Estimated by a model fitted to DFT

Q: What does surrogate HSE06 hybrid DFT give for the Y_Ti–Li_i center in anatase (TiO2)?
A: The pairing energy (positive means attraction) for neutral pair from neutral constituents is 2.75 eV.

Task: estimate the estimated HSE06 hybrid DFT result for the Si_Al–W_La center in rhombohedral perovskite LaAlO3 (remark: shallow levels aren't counted).
Answer: (+3/+2) defect level below the bottom of the conduction band 2.38 eV

Task: estimate the surrogate HSE06 hybrid DFT result for In on Y's site next to interstitial Cl in cubic Y2O3 in Ia-3 (remark: shallow levels aren't counted).
Answer: (0/-1) defect level above the top of the valence band 2.68 eV

Task: estimate the ML-predicted HSE06 hybrid DFT result for the P_Ga–Mn_i center in gallium nitride GaN (remark: shallow levels aren't counted).
Answer: (+1/0) defect level above the top of the valence band 2.81 eV

Task: estimate the ML-predicted HSE06 hybrid DFT result for K on In's site next to Sr on In's site in zinc-blende InP in F-43m.
Answer: pairing energy (positive means attraction) for (K_In-Sr_In)⁻¹ formed from K_In⁰ + Sr_In⁻¹ 0.3 eV

Q: What does estimated HSE06 hybrid DFT give for the Nb_Si–O_C center in 3C-SiC?
A: The pairing energy (positive means attraction) for (Nb_Si-O_C)⁰ formed from Nb_Si⁰ + O_C⁰ is 1.72 eV.

Q: What does ML-estimated HSE06 hybrid DFT give for the S_Si–Co_i center in Si?
A: The pairing energy (positive means attraction) for (S_Si-Co_i)⁰ formed from S_Si⁰ + Co_i⁰ is 0.98 eV.

Q: What does surrogate HSE06 hybrid DFT give for the Cu_Si–Li_i center in alpha-quartz SiO2?
A: The pairing energy (positive means attraction) for (Cu_Si-Li_i)⁻¹ formed from Cu_Si⁻² + Li_i⁺¹ is 3.07 eV.

Task: estimate the ML-predicted HSE06 hybrid DFT result for the Mo_Ga–Cl_i center in monoclinic Ga2O3.
Answer: pairing energy (positive means attraction) for Fermi energy at the conduction band edge 0.61 eV

Task: estimate the surrogate HSE06 hybrid DFT result for Ga on Al's site next to La on Al's site in α-Al2O3 in R-3c.
Answer: pairing energy (positive means attraction) for (Ga_Al-La_Al)⁰ formed from Ga_Al⁰ + La_Al⁰ 0.1 eV

Q: What does estimated HSE06 hybrid DFT give for C on O's site next to interstitial Li in alpha-SnO in P4/nmm?
A: The pairing energy (positive means attraction) for (C_O-Li_i)⁺¹ formed from C_O⁰ + Li_i⁺¹ is 0.28 eV.

Task: estimate the ML-estimated HSE06 hybrid DFT result for the Ga_Zr–O_Zr center in monoclinic ZrO2.
Answer: pairing energy (positive means attraction) for Fermi energy at the conduction band edge -0.09 eV

Q: What does estimated r2SCAN meta-GGA give for Zn-vacancy-assisted migration of Zn-site Si in zinc sulfide ZnS in F-43m (zinc-blende, q=-2)?
A: The migration barrier is 1.67 eV.

Task: estimate the ML-HSE06 hybrid DFT result for Ga_i diffusion in tungsten sulfide WS2 in P63/mmc (bulk 2H, q=+1).
Answer: migration barrier 1.2 eV

Q: What does estimated HSE06 hybrid DFT give for the Al_Ge–Cu_Ge center in rutile GeO2 (remark: shallow levels aren't counted)?
A: The (-3/-4) defect level below the bottom of the conduction band is 0.9 eV.

Task: estimate the surrogate HSE06 hybrid DFT result for the Bi_Ge–Co_i center in Ge (remark: shallow levels aren't counted).
Answer: (+2/0) defect level above the top of the valence band 0.63 eV

Task: estimate the ML-estimated HSE06 hybrid DFT result for Ge_i diffusion in tin oxide SnO2 in P42/mnm (rutile, q=0).
Answer: migration barrier 0.67 eV

Task: estimate the ML-predicted HSE06 hybrid DFT result for Fe migration by the interstitial mechanism in HfZrO4 in Pc (ordered ferroelectric, charge 0).
Answer: migration barrier 1.5 eV

Task: estimate the surrogate HSE06 hybrid DFT result for the O_S–Cu_i center in molybdenite (MoS2) in P63/mmc.
Answer: pairing energy (positive means attraction) for (O_S-Cu_i)⁻¹ formed from O_S⁰ + Cu_i⁻¹ 0.25 eV

Q: What does ML-predicted HSE06 hybrid DFT give for the Ga_B–Fe_i center in cubic BN (remark: shallow levels aren't counted)?
A: The (+1/0) defect level above the top of the valence band is 3.8 eV.

Q: What does estimated HSE06 hybrid DFT give for Ge on In's site next to interstitial Fe in bixbyite In2O3 in Ia-3?
A: The pairing energy (positive means attraction) for (Ge_In-Fe_i)⁺¹ formed from Ge_In⁺¹ + Fe_i⁰ is 0.21 eV.

Q: What does ML-predicted HSE06 hybrid DFT give for the Be_Hf–Zr_Hf center in hafnium oxide HfO2 in Pca21 (remark: shallow levels aren't counted)?
A: The (-1/-2) defect level above the top of the valence band is 1.4 eV.

Q: What does surrogate HSE06 hybrid DFT give for the Ni_Ga–Si_As center in gallium arsenide GaAs?
A: The pairing energy (positive means attraction) for (Ni_Ga-Si_As)⁻² formed from Ni_Ga⁻¹ + Si_As⁻¹ is -0.36 eV.

Q: What does estimated HSE06 hybrid DFT give for the P_O–Cu_i center in magnesium oxide MgO?
A: The pairing energy (positive means attraction) for Fermi energy at the conduction band edge is 0.66 eV.

Q: What does ML-predicted HSE06 hybrid DFT give for Ge on Be's site next to Ta on Be's site in wurtzite BeO in P63mc?
A: The pairing energy (positive means attraction) for (Ge_Be-Ta_Be)⁻³ formed from Ge_Be⁻² + Ta_Be⁻¹ is 1.14 eV.

Task: estimate the ML-estimated HSE06 hybrid DFT result for the O_As–Ni_i center in aluminum arsenide AlAs.
Answer: pairing energy (positive means attraction) for Fermi energy at mid-gap 0.58 eV

Q: What does ML-predicted HSE06 hybrid DFT give for the Fe_Al–Ga_Al center in aluminum nitride AlN?
A: The pairing energy (positive means attraction) for (Fe_Al-Ga_Al)⁺¹ formed from Fe_Al⁺¹ + Ga_Al⁰ is 0 eV.

Task: estimate the surrogate HSE06 hybrid DFT result for the Na_Sr–S_O center in tetragonal SrTiO3.
Answer: pairing energy (positive means attraction) for (Na_Sr-S_O)⁺⁵ formed from Na_Sr⁻¹ + S_O⁺⁶ 0.78 eV

Task: estimate the surrogate HSE06 hybrid DFT result for the S_F–Co_i center in α-CaF2 (remark: shallow levels aren't counted).
Answer: (+3/+2) defect level above the top of the valence band 2.54 eV

Q: What does ML-predicted HSE06 hybrid DFT give for N on O's site next to Sc on Si's site in Si2N2O in Cmc21?
A: The pairing energy (positive means attraction) for (N_O-Sc_Si)⁰ formed from N_O⁰ + Sc_Si⁰ is 0.88 eV.

Q: What does estimated HSE06 hybrid DFT give for the Sb_Si–Sn_Si center in β-Si3N4 in P63/m?
A: The pairing energy (positive means attraction) for neutral pair from neutral constituents is 0.05 eV.

Task: estimate the ML-predicted HSE06 hybrid DFT result for C on Cd's site next to Mg on Cd's site in zinc-blende CdTe in F-43m.
Answer: pairing energy (positive means attraction) for Fermi energy at the valence band edge 0.16 eV